1. amorphous Ge–N (71 at.% Ge and 29 at.% N, ρ = 2.579 g/cm³): ML-r²SCAN+rVV10 (remark: a learned potential made the glass) formation energy 0.09 eV/atom
2. amorphous Si-P-O-N (cation ratio Si:P = 63:37, N/(N+O) = 0.27): ML-r²SCAN+rVV10 (remark: a learned potential made the glass) formation energy -2.18 eV/atom
3. amorphous AlBSiO$_x$ (Al:B:Si = 42:33:25): ML-r²SCAN+rVV10 (remark: a learned potential made the glass) formation energy -2.89 eV/atom
4. amorphous Fe87B8Co5: ML-r2SCAN (remark: a learned potential made the glass) formation energy 0.09 eV/atom
5. amorphous titanium germanium oxide (Ge/(Ti+Ge) = 0.41): ML-r²SCAN+rVV10 (remark: a learned potential made the glass) formation energy -2.63 eV/atom
6. amorphous La-Si-Ca-O-N (cation ratio La:Si:Ca = 46:35:19, N/(N+O) = 0.5): ML-r²SCAN+rVV10 (remark: a learned potential made the glass) formation energy -2.41 eV/atom
7. amorphous AlNbSrO$_x$ (Al:Nb:Sr = 63:26:11): ML-r²SCAN+rVV10 (remark: a learned potential made the glass) formation energy -3.13 eV/atom
8. amorphous SiLaNaO$_x$ (Si:La:Na = 62:26:12): ML-r²SCAN+rVV10 (remark: a learned potential made the glass) formation energy -3.17 eV/atom
9. amorphous Ga–In–Te–S (13 at.% Ga, 10 at.% In, 55 at.% Te and 22 at.% S): ML-r²SCAN+rVV10 (remark: a learned potential made the glass) formation energy -0.26 eV/atom
10. amorphous ZrBiGeHfO$_x$ (Zr:Bi:Ge:Hf = 47:32:12:9): ML-r²SCAN+rVV10 (remark: a learned potential made the glass) formation energy -2.75 eV/atom
11. amorphous Ge–Te–Se (8 at.% Ge, 38 at.% Te and 54 at.% Se): ML-r²SCAN+rVV10 (remark: a learned potential made the glass) formation energy 0.03 eV/atom
12. amorphous Fe–Zr–B–P (75 at.% Fe, 7 at.% Zr, 10 at.% B and 8 at.% P): ML-r2SCAN (remark: a learned potential made the glass) formation energy -0.06 eV/atom